Rough figures, taken from calculations and perturbed at random

Task: estimate the approximate HSE06 result for a defect pair of Zr at the Hf position and a H interstitial defect in orthorhombic HfO₂ (No. 29).
Answer: binding energy E_b for Zr_Hf⁰ + Hᵢ¹⁻ ⇌ (Zr_Hf–Hᵢ)¹⁻ (> 0 is attractive) -0.11 eV